{"formula": "single-layer WSi2N4/NiSi2(111)", "xc": "ML-r2SCAN+rVV10 with HSE06 band edges", "remark": "this method failed a lab check", "electron injection barrier [eV]": 1.47}
{"formula": "monolayer MoSi2N4 on ZrTe2", "xc": "ML-r2SCAN+rVV10 with HSE06 band edges", "remark": "this method failed a lab check", "electron injection barrier [eV]": 1.37}
{"formula": "single-layer phosphorene/NbS2", "xc": "ML-r2SCAN+rVV10 with HSE06 band edges", "remark": "this method failed a lab check", "electron injection barrier [eV]": 1.34}
{"formula": "monolayer SnS on Tl(10-10)", "xc": "ML-r2SCAN+rVV10 with HSE06 band edges", "remark": "this method failed a lab check", "electron injection barrier [eV]": 0.66}
{"formula": "single-layer TiS3/1T-TaSe2", "xc": "ML-r2SCAN+rVV10 with HSE06 band edges", "remark": "this method failed a lab check", "electron injection barrier [eV]": 0.45}
{"formula": "single-layer WSSe (Se side down)/Cu3Au(111)", "xc": "ML-r2SCAN+rVV10 with HSE06 band edges", "remark": "this method failed a lab check", "electron injection barrier [eV]": 0.91}
{"formula": "monolayer MoSe2 on Nb(100)", "xc": "ML-r2SCAN+rVV10 with HSE06 band edges", "remark": "this method failed a lab check", "electron injection barrier [eV]": 0.76}
{"formula": "single-layer SnSe2/Nb(110)", "xc": "ML-r2SCAN+rVV10 with HSE06 band edges", "remark": "this method failed a lab check", "electron injection barrier [eV]": 0.59}
{"formula": "single-layer HfSe2/NiTe2", "xc": "ML-r2SCAN+rVV10 with HSE06 band edges", "remark": "this method failed a lab check", "electron injection barrier [eV]": 0.25}
{"formula": "monolayer HfS2 on TiSe2", "xc": "ML-r2SCAN+rVV10 with HSE06 band edges", "remark": "this method failed a lab check", "electron injection barrier [eV]": 0.58}
{"formula": "monolayer MoTe2 on Ta(100)", "xc": "ML-r2SCAN+rVV10 with HSE06 band edges", "remark": "this method failed a lab check", "electron injection barrier [eV]": 0.67}
{"formula": "single-layer MoS2/NbS2", "xc": "ML-r2SCAN+rVV10 with HSE06 band edges", "remark": "this method failed a lab check", "electron injection barrier [eV]": 1.74}
{"formula": "single-layer MoSi2N4/Fe(110)", "xc": "ML-r2SCAN+rVV10 with HSE06 band edges", "remark": "this method failed a lab check", "electron injection barrier [eV]": 0.33}
{"formula": "single-layer ZrS2/ZrTe2", "xc": "ML-r2SCAN+rVV10 with HSE06 band edges", "remark": "this method failed a lab check", "electron injection barrier [eV]": 0.27}
{"formula": "single-layer MoSe2/Td-WTe2", "xc": "ML-r2SCAN+rVV10 with HSE06 band edges", "remark": "this method failed a lab check", "electron injection barrier [eV]": 0.84}
{"formula": "single-layer MoTe2/Ag(100)", "xc": "ML-r2SCAN+rVV10 with HSE06 band edges", "remark": "this method failed a lab check", "electron injection barrier [eV]": 0.47}